# Learned estimates of DFT results for possibly hypothetical materials (not simulated directly)

Q: What does ML-r2SCAN give for LaGa2 (P6/mmm)?
A: The lowest plasma frequency is 3.46 eV.

Q: What does ML-r2SCAN give for Au4In5Al (C2/m)?
A: The lowest plasma frequency is 5.81 eV.

Task: estimate the ML-r2SCAN result for MnCoCa6 (P4/mmm).
Answer: lowest plasma frequency 2.12 eV

Q: What does ML-r2SCAN give for TaRh9 (Cmmm)?
A: The lowest plasma frequency is 4.59 eV.

Task: estimate the ML-r2SCAN result for Cu1 Fe1 Ge2 (Pm, #6).
Answer: lowest plasma frequency 2.28 eV

Task: estimate the ML-r2SCAN result for Ag1 Ga2 Sc1 (P6_3/mmc, #194).
Answer: lowest plasma frequency 3.30 eV

Task: estimate the ML-r2SCAN result for Ca1 Cu3 Zr2 (P4/mmm, #123).
Answer: lowest plasma frequency 2.36 eV

Q: What does ML-r2SCAN give for In1 Li4 Mg2 Sb2 Zn12 (Cc, #9)?
A: The lowest plasma frequency is 2.97 eV.

Q: What does ML-r2SCAN give for Fe3 Sc2 Si1 (C222, #21)?
A: The lowest plasma frequency is 1.27 eV.

Q: What does ML-r2SCAN give for Co1 Er1 Ni1 (Pnma, #62)?
A: The lowest plasma frequency is 1.96 eV.

Q: What does ML-r2SCAN give for Ir1 Si1 Zr1 (Pnma, #62)?
A: The lowest plasma frequency is 2.53 eV.

Task: estimate the ML-r2SCAN result for ScCa4Cu (P4/mmm).
Answer: lowest plasma frequency 2.45 eV

Task: estimate the ML-r2SCAN result for Sr2La6Zn7Cu3Si (P-4m2).
Answer: lowest plasma frequency 1.59 eV

Task: estimate the ML-r2SCAN result for Ti3 Zn1 (I4/mmm, #139).
Answer: lowest plasma frequency 2.05 eV

Q: What does ML-r2SCAN give for Ti3Pd2Cu (P4/mmm)?
A: The lowest plasma frequency is 3.60 eV.

Task: estimate the ML-r2SCAN result for Ir4 Nb3 Ti1 (P4/mmm, #123).
Answer: lowest plasma frequency 5.53 eV